According to an ML model of a dielectric-dependent hybrid+SOC, a SrZrO3/Sr0.5Pb0.5Zr0.75Ti0.25O3 heterostructure grown on KTaO3(001) (remark: this method failed a lab check) has a hole barrier from SrZrO3 into Sr0.5Pb0.5Zr0.75Ti0.25O3 of -1.4 eV.
According to an ML model of the study of adsorption in HSE06 (starting from r2SCAN's structures), the (001) Ti5N3 surface (space group No. 123) has an adsorption energy E_ads of S at the HSE06 level of -3.7 eV.
According to ML-r²SCAN, Sr2CdTe2F2 (space group No. 115) (remark: without LO-TO splitting) has a highest-frequency Γ mode without LO–TO splitting of 269 cm^-1.
At the ML-r2SCAN+rVV10 level, single-layer ZrS2/Pd(100) shows a rigid work of separation of 1.8 J m⁻².
According to ML-r2SCAN+rVV10, amorphous Sr0.56Al0.44O0.813N0.271 (remark: a learned potential made the glass) has an energy of formation of -2.6 eV/atom.
According to ML-r²SCAN, the ZrO2–crystalline CoBaN2 interface (remark: a learned potential made the glass) has an unrelaxed work of adhesion of 2.1 J m⁻².
According to ML-r²SCAN, Pt3Cd on amorphous ZrO2 (remark: a learned potential made the glass; this method failed a lab check) has an effective workfunction Φ_eff of 4.7 eV.
At the ML-r²SCAN level, the (113) ScRh2Cs2InSn2 surface (space group No. 115) shows an electron work function of 2.6 eV.
According to ML-r2SCAN+rVV10, RuO3F2 (space group P21/c) has an effective mass (holes) of 14 m_0.
According to an ML model of a learned potential, amorphous Ge48Si12Se19Te21 has a ρ of 4.7 g cm⁻³.
According to ML-r2SCAN with HSE06 band edges, TiRe on InAlAs2(110) (remark: this method failed a lab check) has an n-SBH of 0.4 eV.
At the ML-r2SCAN+rVV10 level, amorphous Ta69Al20Si11 oxide (remark: a learned potential made the glass) shows an energy of formation of -3.0 eV/atom.
At the ML-r²SCAN level, dilute-limit Sr incorporation in face-centered cubic Pt shows an enthalpy of solution from the pure element of -0.4 eV.
According to ML-r²SCAN, amorphous Al68Ba23Mg9 oxide (remark: a learned potential made the glass) has a DC dielectric constant of 10.
At the ML-r²SCAN level, Na6CoSe4 (space group P63mc) shows an average electron effective mass of 7 m_0.
At the ML-r²SCAN level, Ba3LaCuAs4 (space group No. 6) shows an estimated VBM–CBM gap of 0.0 eV.